Surrogate-model predictions

ML-HSE06 run on Hf0.5Zr0.5O2 in hafnia's polar orthorhombic form, with Hf and Zr in alternate (001) planes, one W atom in place of a host Hf atom next to substitutional Al on the Zr site finished: binding energy (positive if they attract) (between neutral defects) = 2.8 eV
ML-estimated r2SCAN run on bixbyite Sc2O3, +1 state of Re on the Sc site paired with a Sc vacancy finished: migration barrier = 3.31 eV
surrogate HSE06 run on monoclinic HfO2, nearest-neighbour configuration of substitutional B on the Hf site and Sn on the Hf sublattice finished: binding energy for E_F pinned at mid-gap = 0.27 eV
ML-HSE06 run on ZnTe (F-43m), interstitial Sn atoms [+2], zinc-blende finished: rate-limiting migration barrier = 1.09 eV
surrogate HSE06 run on CuAu-type InGaAs2, Hf on the Ga site beside Cu replacing an In atom, an ordered alloy (remark: shallow levels aren't counted) finished: transition level above valence band (0/-1) = 0.08 eV
estimated HSE06 run on rutile (TiO2), Re substituting for Ti and Zn occupying one Ti site on neighbouring sites (remark: shallow levels aren't counted) finished: energy of the +1/0 transition above the valence band top = 2.15 eV
ML-HSE06 run on bulk hexagonal BN, La on B's site next to interstitial B (remark: shallow levels aren't counted) finished: position of the 0/-1 level above the VBM = 4.45 eV
surrogate HSE06 run on wurtzite GaN, complex of the I_N substitutional defect and one Nb atom in place of a host Ga atom at nearest-neighbour separation finished: energy released by the reaction I_N(0) + Nb_Ga(0) → I_N–Nb_Ga(0) = 0.82 eV
estimated r2SCAN run on SnO (P4/nmm), Cr interstitial carrying total charge +2, tetragonal finished: migration enthalpy = 0.8 eV
ML-predicted HSE06 run on MgO (Fm-3m), Al_Mg-F_i pair finished: complex binding energy with E_F at mid-gap = 0.61 eV
estimated HSE06 run on sapphire (Al2O3), complex of a Be_Al substitution and Cl on the O site (remark: shallow levels aren't counted) finished: transition level above valence band (+1/0) = 0.83 eV
ML-estimated HSE06 run on zinc-blende ZnSe (F-43m), one Cu atom in an interstitial position as a nearest neighbour of one Ni atom in an interstitial position (remark: shallow levels aren't counted) finished: ε(+1/-1) − E_V = 2.28 eV
ML-predicted HSE06 run on monoclinic ZrO2, nearest-neighbor pair of tantalum in place of one zirconium atom and iron substituting for zirconium finished: binding energy for Fe_Zr(+1) + Ta_Zr(+1) → Fe_Zr–Ta_Zr(+2) = -0.11 eV
ML-predicted HSE06 run on rhombohedral LaAlO3 (R-3c), H interstitial and B at a site normally held by Al side by side (remark: shallow levels aren't counted) finished: thermodynamic charge transition level (+3/+2) from the valence band = 0 eV
estimated HSE06 run on rutile SnO2, La on Sn's site next to Li on Sn's site finished: binding energy (Fermi level at the valence band's top) = 1.74 eV
estimated HSE06 run on zinc-blende SiGe, interstitial F beside a C atom occupying a Ge site, an ordered alloy (remark: shallow levels aren't counted) finished: transition level above valence band (+1/-1) = 0.53 eV
estimated HSE06 run on 4H-SiC, Ti-on-Si substitution with a single C interstitial as its nearest neighbour (remark: shallow levels aren't counted) finished: (-1/-2) level measured from the valence band maximum = 2.74 eV
ML-HSE06 run on tetragonal SrTiO3, Ga_Sr substitution beside a Cu_Ti substitution finished: binding energy for E_F pinned at mid-gap = 0.32 eV
estimated HSE06 run on cubic InP (F-43m), C on In's site next to interstitial F finished: binding energy (positive if they attract) (C_In(+1) + F_i(-1) → C_In–F_i(0)) = 0.79 eV
ML-estimated r2SCAN run on YF3, vacancy-mediated As_F (V_F partner), q = +1, orthorhombic finished: rate-limiting migration barrier = 1.26 eV
ML-HSE06 run on alpha-quartz SiO2, Te at an O site next to a vacant O site (remark: shallow levels aren't counted) finished: thermodynamic +2/0 level above the valence band = 2.83 eV
ML-HSE06 run on InGaZnO4 (P2/m), Be_Ga-H_i pair, an ordered alloy finished: binding energy (positive if they attract) (Be_Ga(-1) + H_i(+1) → Be_Ga–H_i(0)) = 0.96 eV
ML-HSE06 run on zinc-blende GaAs, As_Ga-Sr_Ga pair finished: binding energy, neutral complex from neutral partners = 1.25 eV
estimated HSE06 run on bixbyite In2O3, Ge on In's site next to interstitial Fe (remark: shallow levels aren't counted) finished: location of ε(+3/+2) above the valence band edge = 1.64 eV